SrZrGeO5 (space group P1) by ML-r2SCAN -> refractive index 1.90
Tb2FeS4 (space group Fd-3m) by ML-HSE06 -> birefringence 0.004